Machine-learning estimates, not calculations

1. PrCd(100) deposited on KMgF$_3$(100): surrogate r²SCAN+rVV10 (remark: this method failed a lab check: work of separation) work of separation 1.13 J m-2
2. Mo$_5$Si$_3$(101) deposited on KAuO$_2$(011): surrogate r²SCAN+rVV10 (remark: this method failed a lab check: work of separation) work of separation 2.79 J m-2
3. Pt$_3$Te$_4$(0001) deposited on ZnAl$_2$S$_4$(110): surrogate r²SCAN+rVV10 (remark: this method failed a lab check: work of separation) work of separation 0.26 J m-2
4. Cd(0001) on Sc2Si2O7(110) (thortveitite structure): surrogate r²SCAN+rVV10 (remark: this method failed a lab check: a work of adhesion's change between two substrates) work of separation 0.45 J m-2